P63/mmc Ti2AlN(0001) on P21 HfZrO4(10-2) [ferroelectric hafnia (210)]
functional: ML-r2SCAN+rVV10 with HSE06 band edges
remark: this method failed a lab check
Schottky barrier height for electrons: 1.04 eV